Estimated by a model fitted to DFT

MgBe2N2(10-11) covered by PaAs(100) by estimated r²SCAN+rVV10 (remark: this method failed a lab check: work of separation) => work of interfacial separation 0.62 J/m2
TaSb2(10-1) covered by Ir3Si(001) by estimated r²SCAN+rVV10 => work of interfacial separation 2.79 J/m2
VH2(111) covered by Ti3SiC2(0001) by estimated r²SCAN+rVV10 => work of interfacial separation 4.53 J/m2
ZnSiAs2(100) covered by Cu(100) by estimated r²SCAN+rVV10 (remark: this method failed a lab check: work of separation) => work of interfacial separation 1.56 J/m2
Mo3Te4(10-11) covered by LiPb(01-12) by estimated r²SCAN+rVV10 => work of interfacial separation 0.89 J/m2
ErAs(100) covered by PtTe2(0001) by estimated r²SCAN+rVV10 => work of interfacial separation 0.59 J/m2
TlCl(110) covered by TiGe2(111) by estimated r²SCAN+rVV10 (remark: this method failed a lab check: work of separation) => work of interfacial separation 0.38 J/m2
P63/mmc Dy(10-10) on Pnnm PtGe2(010) by estimated r²SCAN+rVV10 => work of interfacial separation 3.23 J/m2